Estimates, from a fitted model

Columns: ML-estimated bandgap [eV]; ML-estimated atomic volume Ω [Å³]
strontium niobium bismuth oxide (Sr2NbBiO6) (No. 14): 2.8, 14.71
ytterbium titanium oxide (Yb2TiO5) (No. 62): 4.0, 12.78
MgAgPS4: 2.9, 20.9
cesium palladium oxide (Cs2PdO3) (No. 12): 1.5, 22.8
Si2GeO6: 7.2, 12.79
silver sodium indium selenide (Ag0.94Na0.06InSe2): 1.4, 26.8
ScPbO2Br: 3.4, 18.93
MnCu2Ge2Se6: 1.5, 23.1
CaLu2TiO6 (P21/c): 3.7, 12.13
Mn0.13TePb0.87: 0.43, 32.3
niobium thallium sodium sulfide (NbTl2NaS4): 2.4, 26.3
Zn0.97Cd0.03S (F-43m): 3.6, 19.92
Rb1.7K0.3CuCl2Br2: 1.8, 30.3
Al0.2Fe1.8O3: 2.3, 10.20
CsAsSeS: 2.0, 32.9
In2CoSe4: 1.3, 25.9
Zn0.95Cu0.05Cl2: 4.1, 24.5
lead mercury tin sulfide (PbHgSnS4): 1.8, 24.5
Mo3K2O16Se3: 3.1, 15.12
Ge0.74V0.21S1.88Te0.12 (No. 136): 1.7, 24.4
mercury tin sulfide (HgSnS3): 1.8, 23.1
KMgVO4 (potassium magnesium vanadate): 3.6, 15.10
InSb0.58As0.42: 0.11, 31.4
ScYGe2O7: 5.5, 12.78
Cs2SnI5.5F0.5: 1.2, 43.2
Na0.5GePb1.74Si0.01S4: 2.1, 24.7
neodymium calcium nitride (Nd0.98Ca0.02N): 1.4, 16.71
B6As0.9Sb0.1 (R-3m): 3.2, 9.39
MnRb4P2S8: 2.9, 27.8
B0.9Al0.1 (No. 166): 1.8, 7.85
CdGa2S3.7Se0.3: 3.3, 22.7
In5S7: 2.0, 23.2